{"compound": "YGe on 4H-SiC(000-1)", "method": "ML-r2SCAN with HSE06 band edges", "remark": "this method failed a lab check", "n-type Schottky barrier height [eV]": 2.27}
{"compound": "Bi2AgPd6", "space_group": "C2/m", "system": "(10-1) slab", "method": "ML-r2SCAN", "work function Φ [eV]": 4.40}
{"compound": "Hf2YSe3", "space_group": "P-3m1", "system": "(10-11) slab", "method": "ML-RPBE", "RPBE-calculated adsorption energy E_ads for CH3 [eV]": 0.26}
{"compound": "amorphous Si74Al14Sc12 oxynitride with 20% N", "method": "ML-r2SCAN", "remark": "a learned potential made the glass", "estimated band gap Eg including band-tail states [eV]": 3.42}
{"compound": "amorphous Ge49S28Sn23", "method": "ML-r2SCAN+rVV10", "remark": "a learned potential made the glass", "density ρ [g cm⁻³]": 4.89}
{"compound": "Cu(001) on Y2SiO5(−111) (X2 oxyorthosilicate structure)", "method": "ML-r2SCAN+rVV10 with HSE06 band edges", "n-type Schottky barrier height [eV]": 2.86}
{"compound": "AgMg4As3O12", "space_group": "I-42d", "system": "300 K", "method": "ML-r2SCAN", "isotopically pure lattice thermal conductivity [W/mK]": 3.17}
{"compound": "ordered BeGeAs0.5P1.5", "space_group": "C2", "system": "P monovacancy", "method": "ML-HSE06", "remark": "further charges may be stable", "(+/0) charge transition level above the VBM [eV]": 0.57}
{"compound": "WSi2 on Ga2AsP(001)", "method": "ML-r2SCAN", "interface energy per unit area [J/m²]": 1.98}
{"compound": "BaSb2O2", "space_group": "I41/amd", "system": "Ba on Sb's site, in the growth that favours it most", "method": "ML-r2SCAN with HSE06 band edges", "remark": "further charges may be stable", "midgap formation energy [eV]": 2.14}
{"compound": "Al7Sc6", "space_group": "Immm", "method": "ML-r2SCAN", "plasma energy ħω_p [eV]": 2.79}
{"compound": "FeRbCs2F6", "space_group": "Fm-3m", "method": "ML-r2SCAN+U and HSE06", "static dielectric constant κ": 7.7}
{"compound": "Sn3CaSeS3", "space_group": "P-3m1", "system": "(10-11) slab", "method": "ML-r2SCAN+rVV10", "work function Φ [eV]": 4.04}
{"compound": "Fe3Ba/a-HfO2 interface", "method": "ML-r2SCAN", "remark": "a learned potential made the glass", "work of separation W_sep without relaxation [J/m²]": 2.02}
{"compound": "Sb2Se3 (100) [Pnma]/KCl (110) [Fm-3m] junction", "method": "ML-r2SCAN+rVV10 with HSE06 band edges", "valence band step from KCl to Sb2Se3 [eV]": 2.08}
{"compound": "Y3LaO6", "space_group": "Ia-3", "method": "ML-r2SCAN0", "remark": "without LO-TO splitting", "highest phonon wavenumber at q = 0 (without LO–TO splitting) [cm⁻¹]": 594}